ML-DFT-r2SCAN gives SrAlBr5 (P2_1) a Young modulus of 15.4 GPa.